PtCoO2 contact on AlGaSb2(110) | ML-r2SCAN meta-GGA | areal energy density of the interface -3.19 J m-2
TaIr3 contact on indium phosphide (110) | ML-r2SCAN meta-GGA | areal energy density of the interface 1.13 J m-2
PtGe on BP(001) | ML-r2SCAN meta-GGA | areal energy density of the interface 0.82 J m-2
TiIr3 contact on diamond(110) | ML-r2SCAN meta-GGA | areal energy density of the interface 4.07 J m-2
ScSe on H-terminated diamond(111) | ML-r2SCAN meta-GGA | areal energy density of the interface -0.66 J m-2
Zr6FeAl2 on BAs(001) | ML-r2SCAN meta-GGA | areal energy density of the interface 0.03 J m-2
beryllium contact on gallium arsenide (110) | ML-r2SCAN meta-GGA | areal energy density of the interface 1.78 J m-2
indium contact on InAlAs2(001) | ML-r2SCAN meta-GGA | areal energy density of the interface 0.34 J m-2
NbB2 on Si(111), with segregated Pt | ML-r2SCAN meta-GGA | areal energy density of the interface 0.70 J m-2
ZrBi contact on AlGaN2(000-1) | ML-r2SCAN meta-GGA | areal energy density of the interface 0.48 J m-2
calcium contact on β-Ga2O3(-201) | ML-r2SCAN meta-GGA | areal energy density of the interface -6.42 J m-2
Nb3Ir contact on indium phosphide (100) | ML-r2SCAN meta-GGA | areal energy density of the interface 0.32 J m-2
TaC on N-terminated diamond(001) | ML-r2SCAN meta-GGA | areal energy density of the interface 3.53 J m-2
YIn on InGaAs2(001) | ML-r2SCAN meta-GGA | areal energy density of the interface -0.95 J m-2
ScRe2 contact on CdZnTe2(110) | ML-r2SCAN meta-GGA | areal energy density of the interface 0.60 J m-2
Y5Ge3 on AlGaSb2(001) | ML-r2SCAN meta-GGA | areal energy density of the interface -0.37 J m-2
Yb on Ge(001) | ML-r2SCAN meta-GGA | areal energy density of the interface -1.82 J m-2
Ta2Ni contact on O-terminated diamond(100) | ML-r2SCAN meta-GGA | areal energy density of the interface -3.64 J m-2
HfNi2Si2 contact on β-Ga2O3(100) | ML-r2SCAN meta-GGA | areal energy density of the interface -0.63 J m-2
LaRh2 contact on silicon(100), with interfacial Mg | ML-r2SCAN meta-GGA | areal energy density of the interface -0.72 J m-2
Ti3Rh5 contact on gallium nitride (0001) | ML-r2SCAN meta-GGA | areal energy density of the interface 1.68 J m-2
Sn on CdS(10-10) | ML-r2SCAN meta-GGA | areal energy density of the interface 0.38 J m-2
niobium monosulfide contact on silicon(111), with interfacial Pt | ML-r2SCAN meta-GGA | areal energy density of the interface -0.14 J m-2
NbAl3 on InGaP2(001) | ML-r2SCAN meta-GGA | areal energy density of the interface 0.94 J m-2
tin triphosphide contact on aluminum phosphide (110) | ML-r2SCAN meta-GGA | areal energy density of the interface 0.84 J m-2
samarium contact on InGaP2(001) | ML-r2SCAN meta-GGA | areal energy density of the interface -3.68 J m-2
dicalcium nitride contact on silicon(111) | ML-r2SCAN meta-GGA | areal energy density of the interface -0.04 J m-2
dizirconium silicide contact on H-terminated diamond(111) | ML-r2SCAN meta-GGA | areal energy density of the interface 1.03 J m-2
VNi2Ga on F-terminated diamond(111) | ML-r2SCAN meta-GGA | areal energy density of the interface -3.88 J m-2
OsO2 on SiGe(110) | ML-r2SCAN meta-GGA | areal energy density of the interface -4.02 J m-2
dizirconium silicide contact on AlGaAs2(110) | ML-r2SCAN meta-GGA | areal energy density of the interface 0.56 J m-2
Sc2Sb contact on silicon(100), with interfacial Ag | ML-r2SCAN meta-GGA | areal energy density of the interface 0.27 J m-2